These calculated values have been blurred a little, so none is exact

| Formula | Symmetry | System | Functional | Remark | Result |
|---|---|---|---|---|---|
| α-quartz SiO2 | - | Cr on interstitial sites in the 0 charge state, unpaired electrons: 4 | approximate r2SCAN | - | migration enthalpy (along [0 0 1]) 0.49 eV |
| monoclinic ZrO2 | - | Ta in place of one Zr atom next to an extra, interstitial O atom | approximate HSE06 | Ta_Zr–O_i(+1) is lower with its parts further apart | transition level above valence band (+1/-1) 2.62 eV |
| HfO2 | Pca21 | silicon migration by the vacancy mechanism, polar orthorhombic, on Hf's site, paired with a vacancy of Hf, charge -4 | approximate r2SCAN | - | long-range migration barrier (along [1 0 0]) 2.92 eV |
| α-Al2O3 | - | C occupying one Al site as a nearest neighbour of Y on the Al sublattice | approximate HSE06 | - | binding energy (positive if they attract) (C_Al(-1) + Y_Al(0) → C_Al–Y_Al(-1)) 1.04 eV |
| HfSiO4 | I41/amd | F migration by the vacancy mechanism, zircon-type, on O's site, paired with a vacancy of O, charge +3 | approximate r2SCAN | The guest and the vacancy have formal charges of one sign, so they may repel, and be kept together only by the definition; The r2SCAN search in 324 sites also met a path whose top is at only about 1.7 eV | long-range migration barrier (in all three dimensions) 2.81 eV |
| c-Si | - | Se replacing a Si atom paired with an extra, interstitial F atom | approximate HSE06 | - | binding energy evaluated at the valence band's top -0.19 eV |
| β-Si3N4 | - | Hf_Si substitution next to Hf substituting for Si | approximate HSE06 | - | ε(0/-1) above the valence band maximum 4.11 eV |
| HfZrO4 | Pc | nearest-neighbour pair of W at a site normally held by Hf and an empty Zr lattice site, an ordered alloy | approximate HSE06 | some electrons of W_Hf–v_Zr(-7) may be the host's own; W_Hf–v_Zr(-7) may not be converged; some electrons of W_Hf(-3) may be the host's own; v_Zr can rearrange into a lower defect; a level of W_Hf–v_Zr may be missing | energy released by the reaction W_Hf(-3) + v_Zr(-4) → W_Hf–v_Zr(-7) -1.23 eV |
| zinc-blende CdTe | F-43m | Cl in place of one Te atom beside Cl on the Te site | approximate HSE06 | the host may rearrange around Cl_Te–Cl_Te(0) | binding energy (Fermi level at the conduction band's bottom) 0.4 eV |
| GaN | - | Fe interstitial [+2], wurtzite, unpaired electrons: 4 | approximate r2SCAN | - | migration barrier (within the (0 0 1) plane) 1.39 eV |
| bixbyite In2O3 | - | Al_In-Mo_In complex | approximate HSE06 | - | +2/+1 level relative to the VBM 2.08 eV |
| 4H-SiC | - | O_i interstitial | approximate HSE06 | - | transition level for +1/0 relative to the VBM 0.42 eV |